Estimates for ideal, clean interfaces

- P6/mmm YbSi2(11-21) on I4/mcm V5Si3(100): estimated r²SCAN+rVV10 work of separation (WoS) 3.9 J/m2